Task: estimate the ML-r²SCAN result for Ag1 Ga1 Hg2 S4 [#121] (at 300 K).
Answer: κ$_L$ 0.46 W/(m K)

Task: estimate the ML-r²SCAN + SOC result for CsBrF [I4/mmm].
Answer: spin-splitting parameter α of the valence band 0.0000 eV Å

Q: What does ML-r²SCAN give for Ge1 Ni1 O3 [#15]?
A: The dE_g/dP is 7 meV/GPa.

Task: estimate the ML-r²SCAN result for Ca3Mg6Ge6Pd5Au4 [Pm].
Answer: elastic constant C$_{33}$ 131 GPa

Task: estimate the ML-r²SCAN result for Ba2 O12 Sr1 Te3 [#166].
Answer: v$_m$ 3.31 km s⁻¹

Task: estimate the ML-r²SCAN result for Ni1 Sc2 Sn2 [#127].
Answer: elastic anisotropy index Aᵁ 0.66

Task: estimate the ML-r²SCAN + SOC result for CsHfSe2F [P21/m].
Answer: electronic band gap at the r2SCAN+SOC level 1.76 eV

Q: What does ML-r²SCAN give for Ge4 Ni23 Si4 Tc1 [#55]?
A: The J$_s$ is 0.057 T.

Q: What does ML-r²SCAN give for V9Fe3Sb4 [I-4m2]?
A: The elastic anisotropy index Aᵁ is 0.206.

Q: What does ML-r²SCAN+U+rVV10 give for Fe6 Ga1 In7 O21 [#44]?
A: The ⟨ω$_{ph}$⟩ is 345 cm^-1.

Q: What does ML-r²SCAN give for Ga2 La1 Pt1 Si1 [#107]?
A: The imaginary part of the interband dielectric function at 0.5 eV is 37.2.

Task: estimate the ML-r²SCAN result for Fe7 Mn7 Os5 Ru5 [#65].
Answer: current spin polarisation P -3 %

Task: estimate the ML-r²SCAN+U+rVV10 result for Mn3 O8 Sn1 [#166].
Answer: effective mass of electrons in the (001) plane 1.28 m_e

Task: estimate the ML-r²SCAN result for Be17 Os2 [#166].
Answer: bulk-to-shear modulus ratio 0.984

Task: estimate the ML-r²SCAN result for Ca2 Np1 S10 Y5 [#59].
Answer: abs. cross section per particle volume (small sphere in water, 700–1350 nm) 8.8 μm²/μm³

Q: What does ML-r²SCAN+rVV10 give for a film of Rh(001) on Li-terminated γ-LiAlO2-type LiAlO$_2$(101) (remark: this method failed a lab check)?
A: The min(W$_{sep}$, 2γ_metal) is 0.99 J m-2.

Q: What does ML-r²SCAN give for Ir4 Sc5 Zn1 [#123]?
A: The elastic constant C$_{13}$ is 105 GPa.

Task: estimate the ML-r²SCAN result for La4 Pd1 Zn5 [#144].
Answer: elastic constant C$_{12}$ 44 GPa

Task: estimate the ML-r²SCAN result for Al3 Cu8 [#12].
Answer: 650 nm reflectance 76.1 %

Q: What does ML-r²SCAN give for C3 Ti1 Zr2 [#164]?
A: The 450 nm reflectance is 41.6 %.

Task: estimate the ML-r²SCAN result for Cu3 Ga4 Rh1 Sr2 [#115].
Answer: mean imaginary dielectric constant ε₂ due to interband transitions at wavelengths of 800 to 2500 nm 42.9

Task: estimate the ML-r²SCAN result for SrBaMo2Si2 [P4].
Answer: smallest principal Drude plasma energy ħω_p 1.04 eV

Q: What does ML-r²SCAN give for Al4 Cu1 Pt1 [#123]?
A: The elastic constant C$_{11}$ is 186 GPa.

Q: What does ML-r²SCAN give for Au1 F5 Ni1 [#2]?
A: The log-log slope of magnetic moment versus volume is -0.03.

Q: What does ML-r²SCAN+rVV10 shifted to the HSE06 gap give for Cu1 Rb1 S2 Zn1 [#67]?
A: The predicted energy difference ΔE (absorption onset minus band gap) is 0.409 eV.

Task: estimate the ML-r²SCAN+rVV10 result for CsI [P-1].
Answer: E-modulus 12.6 GPa

Task: estimate the ML-r²SCAN shifted to the HSE06 gap result for N4 Pb1 Sr4 [#2].
Answer: long-wavelength index of refraction 2.56

Q: What does ML-r²SCAN give for Br2 F4 Ir3 Th6 [#186]?
A: The E-modulus is 61 GPa.

Task: estimate the ML-r²SCAN result for Cu1 F5 Sr1 [#58].
Answer: gap to the next-higher conduction band in the same spin channel 0.01 eV

Task: estimate the ML-r²SCAN+U result for Co2 O7 P2 Ra1 S1 [#148] (at 300 K).
Answer: phonon frequency below which 50% of the heat is carried 48.6 cm^-1

Task: estimate the ML-r²SCAN+rVV10 result for Ca6GaBi3Sb8 [R3m].
Answer: solar absorptance of an opaque sample 52.5 %

Q: What does ML-r²SCAN give for P2 Sr1 V2 [#139]?
A: The magnetic transition temperature (MFA) is 446 K.